Estimates, from a fitted model

Panel (b): Ba3B0.45Bi1.55S6 [P21/c], room-temperature ML-estimated E_g 1.80 eV.